trigonal Cs2Sc2In2O7 (P-31m) by ML-r²SCAN → r2SCAN band gap without spin-orbit coupling 3.36 eV
orthorhombic YCuO3 (Pbcm) by ML-r²SCAN → r2SCAN band gap without spin-orbit coupling 1.21 eV
monoclinic NaLiHfSe3 (P21/m) by ML-r²SCAN → r2SCAN band gap without spin-orbit coupling 1.49 eV
monoclinic TiSnF6 (C2/m) by ML-r²SCAN → r2SCAN band gap without spin-orbit coupling 2.78 eV
BaRb2TiO4 (I222) by ML-r²SCAN → r2SCAN band gap without spin-orbit coupling 4.06 eV
CaAl2Si2O8 (P-3) by ML-r²SCAN → r2SCAN band gap without spin-orbit coupling 5.65 eV
Fr6SeIBr6 (C2/m) by ML-r²SCAN → r2SCAN band gap without spin-orbit coupling 2.10 eV
monoclinic Li4CdH6 (Cc) by ML-r²SCAN → r2SCAN band gap without spin-orbit coupling 3.53 eV